Au10 Ga6 In1 La9 Sb2 in P6$_{3}$/mmc | ML-DFT-r2SCAN | resistivity at 300 K 116 μΩ cm
As1 Hf1 P1 Ti1 in P$\bar{3}$m1 | ML-DFT-r2SCAN | resistivity at 300 K 29.3 μΩ cm
Ba1 Hf1 Hg6 Ir1 in Cm | ML-DFT-PBEsol | resistivity at 300 K 75 μΩ cm
Ba1 Si3 in I4/mmm | ML-DFT-r2SCAN | resistivity at 300 K 36.7 μΩ cm
Ni1 Pd1 Sn3 in I4mm | ML-PBEsol with spin–orbit coupling | resistivity at 300 K 13.9 μΩ cm
Nb1 Ru1 Ta4 in Cmmm | ML-DFT-r2SCAN | resistivity at 300 K 10.3 μΩ cm
As1 Ca2 Na5 in R$\bar{3}$m | ML-DFT-PBEsol | resistivity at 300 K 8.3 μΩ cm
Ni6 Si1 Te2 in I4mm | ML-DFT-r2SCAN | resistivity at 300 K 29.1 μΩ cm
Mo5 Ta7 in P4/mmm | ML-DFT-r2SCAN | resistivity at 300 K 10.3 μΩ cm
Cr4Si3 in P2 | ML-DFT-r2SCAN | resistivity at 300 K 123 μΩ cm
Ti4Fe7Si in Pmmm | ML-PBEsol with spin–orbit coupling | resistivity at 300 K 48 μΩ cm
NbPdSn2 in P4/nbm | ML-DFT-r2SCAN | resistivity at 300 K 62 μΩ cm
C9 Ho4 Mo5 in P$\bar{6}$m2 | ML-DFT-r2SCAN | resistivity at 300 K 135 μΩ cm
Ga1 Ge1 Ni6 in P4/mmm | ML-DFT-r2SCAN | resistivity at 300 K 25.0 μΩ cm
Hf1 Se1 Sn1 in P4/nmm | ML-DFT-r2SCAN | resistivity at 300 K 36.7 μΩ cm
B1 Er8 Mg3 Sc1 Se3 in Pm | ML-DFT-r2SCAN | resistivity at 300 K 105 μΩ cm
As1 Pt16 Y1 Zn3 in I4/mmm | ML-DFT-r2SCAN | resistivity at 300 K 33.6 μΩ cm
Hf2In in I4/mcm | ML-DFT-PBEsol | resistivity at 300 K 49 μΩ cm
C1 N2 Rb6 in P4$_{2}$/mnm | ML-DFT-r2SCAN | resistivity at 300 K 23.7 μΩ cm
Al5 Bi3 S1 in P6$_{3}$/mcm | ML-DFT-r2SCAN | resistivity at 300 K 48 μΩ cm
Ga3 Sc1 in P6$_{3}$/mmc | ML-DFT-r2SCAN | resistivity at 300 K 16.8 μΩ cm
Ga1 Ta2 in I4/mcm | ML-PBEsol with spin–orbit coupling | resistivity at 300 K 32.2 μΩ cm
Ba8Na2Ag3Pd3 in I41/amd | ML-DFT-r2SCAN | resistivity at 300 K 71 μΩ cm
PrMnSi in P63mc | ML-DFT-r2SCAN | resistivity at 300 K 125 μΩ cm
Ca1 P3 Ru4 in P4/mmm | ML-DFT-r2SCAN | resistivity at 300 K 19.3 μΩ cm
Hg1 Li3 in Pm$\bar{3}$m | ML-DFT-r2SCAN | resistivity at 300 K 16.8 μΩ cm
C2 Hf3 In2 Ti1 in P3m1 | ML-DFT-PBEsol | resistivity at 300 K 12.6 μΩ cm
Ga1 Mn12 Pd14 Si4 Ti9 in I$\bar{4}$m2 | ML-DFT-PBEsol | resistivity at 300 K 79 μΩ cm
N4 Pu1 Sr2 Zr1 in P2/m | ML-DFT-r2SCAN | resistivity at 300 K 88 μΩ cm
Ba2 Bi1 O6 Pt1 in I4/mmm | ML-DFT-r2SCAN | resistivity at 300 K 71 μΩ cm
Ca1 Ir1 Sn2 in Cmcm | ML-DFT-r2SCAN | resistivity at 300 K 21.4 μΩ cm
Au3 Ni1 in Pm$\bar{3}$m | ML-DFT-r2SCAN | resistivity at 300 K 8.2 μΩ cm